Mn2NiWO6 (I-42m, No. 121)
functional: ML-r²SCAN+U
splitting between the top valence band and the next same-spin band: 0.009 eV